# Values estimated by a neural network for real and hypothetical materials (not simulated directly)

ML-r²SCAN predicts that a neutral Mg vacancy in NdMg2P2 in P-3m1 (Mg-rich) has a formation enthalpy of 0.91 eV.

ML-r²SCAN predicts that neutral V_N in Zr₆LaC₂N₅ in Imm2, orthorhombic (in the nitrogen-rich limit) has a formation enthalpy of 3.40 eV.

ML-r²SCAN predicts that neutral V_O in NiCr₃Bi₄B₈O₂₄ in P1, triclinic (in the oxygen-rich limit) has a formation enthalpy of 3.70 eV.

ML-r²SCAN predicts that neutral V_Ta in TiTa₁₈SiC₁₁ in P1, triclinic (in the tantalum-rich limit) has a formation enthalpy of 3.21 eV.